Neural-network predictions (not first-principles results)

[ML-r2SCAN meta-GGA] FeNi/gallium antimonide (001): areal energy density of the interface = 1.78 J/m²
[ML-r2SCAN meta-GGA] ScPt3 on Ge(110): areal energy density of the interface = 0.28 J/m²
[ML-r2SCAN meta-GGA] TiNi2Ga/O-terminated diamond(001): areal energy density of the interface = -3.64 J/m²
[ML-r2SCAN meta-GGA] YSe on Ga2AsP(001): areal energy density of the interface = -0.03 J/m²